ML-r²SCAN shifted to the HSE06 gap gives CoGa(BO3)2 [P3c1] a birefringence Δn at 589 nm of 0.102.